Estimated by a model fitted to DFT

Pt(111) (Fm3̄m) deposited on V₃Sb(110) (Pm3̄n) by ML-r2SCAN+rVV10 → W_sep 6.4 J m-2
VB₂(101̄1) (P6/mmm) deposited on RbLuSe₂(0001) (R3̄m) by ML-r2SCAN+rVV10 (remark: this method failed a lab check: work of separation) → W_sep 0.44 J m-2
Pt(110) (Fm3̄m) deposited on RuAs₂(010) (Pnnm) by ML-r2SCAN+rVV10 (remark: this method failed a lab check: work of separation) → W_sep 2.9 J m-2
film of Ba(110) on Ti-terminated orthorhombic perovskite-type CaTiO₃(010) by ML-r2SCAN+rVV10 (remark: this method failed a lab check: a work of adhesion's change between two substrates) → W_sep 1.59 J m-2
Cr₃C₂(001) (Pnma) deposited on ZnCN₂(100) (I4̄2d) by ML-r2SCAN+rVV10 (remark: this method failed a lab check: work of separation) → W_sep 1.47 J m-2
film of CuZn(110) on orthorhombic perovskite-type CaTiO₃(100) by ML-r2SCAN+rVV10 (remark: this method failed a lab check: a work of adhesion's change between two substrates) → W_sep 0.91 J m-2
Fe₄N(100) (Pm3̄m) deposited on SmSF(001) (P4/nmm) by ML-r2SCAN+rVV10 (remark: this method failed a lab check: work of separation) → W_sep 2.37 J m-2
CaTi₂O₄(001) (Cmcm) deposited on Ca₂SnO₄(010) (Pbam) by ML-r2SCAN+rVV10 (remark: this method failed a lab check: work of separation) → W_sep 2.71 J m-2
Pt₃Ge(211) (I4/mcm) deposited on AlN(101̄0) (P6₃mc) by ML-r2SCAN+rVV10 (remark: this method failed a lab check: work of separation) → W_sep 2.51 J m-2
TiO₂(110) (P4₂/mnm) deposited on InSb(110) (F4̄3m) by ML-r2SCAN+rVV10 → W_sep 0.62 J m-2
Pm-3m Sc3InN(110) on R-3c LaCuO3(11-20) by ML-r2SCAN+rVV10 → W_sep 5.36 J m-2
W(110) (Im3̄m) deposited on Cr₃Si(110) (Pm3̄n) by ML-r2SCAN+rVV10 → W_sep 6.47 J m-2
Ta₂C(0001) (P3̄m1) deposited on Rb₂PtC₂(101̄0) (P3̄m1) by ML-r2SCAN+rVV10 (remark: this method failed a lab check: work of separation) → W_sep 0.56 J m-2
Cu₃Al(100) (Pmmn) deposited on PtIn₂(111) (Fm3̄m) by ML-r2SCAN+rVV10 → W_sep 1.95 J m-2
NbSi₂(101̄0) (P6₂22) deposited on PrMg(110) (Pm3̄m) by ML-r2SCAN+rVV10 → W_sep 2.68 J m-2
Gd₂BiO₂(101) (I4/mmm) deposited on CaGe₂O₅(010) (P1̄) by ML-r2SCAN+rVV10 (remark: this method failed a lab check: work of separation) → W_sep 1.12 J m-2
MgPd(110) (Pm3̄m) deposited on CuInTe₂(001) (I4̄2d) by ML-r2SCAN+rVV10 (remark: this method failed a lab check: work of separation) → W_sep 1.62 J m-2
TaS₂(0001) (P6₃/mmc) deposited on Pd₃Sn(111) (Pm3̄m) by ML-r2SCAN+rVV10 → W_sep 1.36 J m-2
film of CoAl(110) on SiC(112̄0) (4H type) by ML-r2SCAN+rVV10 (remark: this method failed its lab check) → W_sep 3.06 J m-2
HfH₂(101) (I4/mmm) deposited on CuMnAs(001) (P4/nmm) by ML-r2SCAN+rVV10 → W_sep 2.56 J m-2
HfN(100) (Fm3̄m) deposited on W(111) (Im3̄m) by ML-r2SCAN+rVV10 → W_sep 3.28 J m-2
HfO₂(101) (P4₂/nmc) deposited on Sb₂Te₂Se(0001) (R3̄m) by ML-r2SCAN+rVV10 → W_sep 0.35 J m-2
LaCd(110) (Pm3̄m) deposited on Mn₂Au(001) (I4/mmm) by ML-r2SCAN+rVV10 → W_sep 2.37 J m-2
Im-3m Na(110) on Fm-3m Rb2Te(110) by ML-r2SCAN+rVV10 (remark: this method failed a lab check: work of separation) → W_sep 0.28 J m-2
Pd₄Se(001) (P4̄2₁c) deposited on CdO(100) (Fm3̄m) by ML-r2SCAN+rVV10 (remark: this method failed a lab check: work of separation) → W_sep 1.62 J m-2
R-3m RbLuO2(10-14) on P3221 SiO2(10-11) by ML-r2SCAN+rVV10 → W_sep 1.51 J m-2
ThRh₃(111) (Pm3̄m) deposited on BaAg₂(011) (Imma) by ML-r2SCAN+rVV10 → W_sep 1.96 J m-2
Cu(100) (Fm3̄m) deposited on CoPt(001) (P4/mmm) by ML-r2SCAN+rVV10 → W_sep 3.58 J m-2
Pd₇Se₄(010) (P2₁2₁2) deposited on Na₂Te(110) (Fm3̄m) by ML-r2SCAN+rVV10 (remark: this method failed a lab check: work of separation) → W_sep 1.09 J m-2
Fm-3m Co2FeAl(110) on Pnnm OsP2(101) by ML-r2SCAN+rVV10 (remark: this method failed a lab check: work of separation) → W_sep 3.34 J m-2
Pm-3m TiIr3(111) on P42/mnm TiO2(101) by ML-r2SCAN+rVV10 (remark: this method failed a lab check: work of separation) → W_sep 2.22 J m-2
P63/mmc TiSe(10-10) on Pm-3m TmIn3(110) by ML-r2SCAN+rVV10 → W_sep 1.36 J m-2